Neural-network predictions for real and hypothetical materials (not calculations):

formula & theory & remark & Schottky barrier to the conduction band [eV] \\
\hline
AuCu/AlGaN$_2$ (000$\bar{1}$) interface & ML-r2SCAN with HSE06 band edges & this method failed a lab check & 3.12 \\
ZrSi/diamond (110) interface & ML-r2SCAN with HSE06 band edges & this method failed a lab check & 4.28 \\
HfGa$_3$/Ge (111) interface & ML-r2SCAN with HSE06 band edges & this method failed a lab check & 0.56 \\
ZrRuSi/6H-SiC (0001) interface & ML-r2SCAN with HSE06 band edges & this method failed a lab check & 0.94 \\
TiAl2 on AlN(10-10) & ML-r2SCAN with HSE06 band edges & this method failed a lab check & 2.48 \\
Hf$_5$Sn$_3$/AlN (10$\bar{1}$0) interface & ML-r2SCAN with HSE06 band edges & this method failed a lab check & 2.40 \\
WIr/CdZnTe$_2$ (001) interface & ML-r2SCAN with HSE06 band edges & this method failed a lab check & 0.95 \\
Y$_5$Si$_3$/diamond (001) interface & ML-r2SCAN with HSE06 band edges & this method failed a lab check & 4.24 \\
Ag$_3$Sn/Si (001) interface, with Ag segregated at the interface & ML-r2SCAN with HSE06 band edges & this method failed a lab check & 0.56 \\
Hf5Sn3 on AlGaN2(10-10) & ML-r2SCAN with HSE06 band edges & this method failed a lab check & 1.40 \\
V$_3$Pt/F-terminated diamond (001) interface & ML-r2SCAN with HSE06 band edges & this method failed a lab check & 0.67 \\
Sr5Ge3 on β-Ga2O3(100) & ML-r2SCAN with HSE06 band edges & this method failed a lab check & 0.11 \\
PtSb/O-terminated diamond (001) interface & ML-r2SCAN with HSE06 band edges & this method failed a lab check & 2.76 \\
Ti$_2$Pd/Si (001) interface, with Sr segregated at the interface & ML-r2SCAN with HSE06 band edges & this method failed a lab check & 0.21 \\
HfIr3 on AlGaN2(000-1) & ML-r2SCAN with HSE06 band edges & this method failed a lab check & 2.23 \\
YIr$_2$/F-terminated diamond (001) interface & ML-r2SCAN with HSE06 band edges & this method failed a lab check & 0.58 \\